Machine-learning estimates, not calculations

| Compound | Theory | Remark | Work of separation W_sep [J/m^2] |
|---|---|---|---|
| P6/mmm LaCu2(0001) on Fm-3m Pt(111) | estimated r²SCAN+rVV10 | - | 4.04 |
| I4/mcm Ta2Si(112) on P63/mmc La(0001) | estimated r²SCAN+rVV10 | - | 2.98 |
| α-GaF₃(0001) covered by rhombohedral SrNiF₆(11-20) | estimated r²SCAN+rVV10 | - | 0.36 |
| Pm-3m VIr3(100) on P63mc BeO(10-10) | estimated r²SCAN+rVV10 | this method failed a lab check: work of separation | 1.73 |
| titanium dioxide (001) (anatase structure)–iron(110) interface | estimated r²SCAN+rVV10 | this method failed a lab check: a work of adhesion's change between two substrates | 1.93 |
| Pu2C3-type yttrium sesquicarbide (100) covered by pyrite copper disulfide (100) | estimated r²SCAN+rVV10 | - | 2.96 |
| body-centered cubic niobium(100) covered by orthorhombic nickel monosilicide (001) | estimated r²SCAN+rVV10 | - | 4.44 |
| hexagonal titanium(0001) covered by cubic tetrairon nitride (100) | estimated r²SCAN+rVV10 | - | 4.74 |
| I4/mmm Sr2TiO4(001) on R-3m KLaS2(10-14) | estimated r²SCAN+rVV10 | - | 0.64 |
| tetragonal diplatinum silicide (112) covered by hexagonal Nb₃Se₄(10-10) | estimated r²SCAN+rVV10 | - | 1.63 |
| chalcopyrite copper aluminum ditelluride (001) covered by cubic MgPd(100) | estimated r²SCAN+rVV10 | this method failed a lab check: work of separation | 1.91 |
| trigonal MgBe₂N₂(10-11) covered by cubic zinc selenide (100) | estimated r²SCAN+rVV10 | - | 0.58 |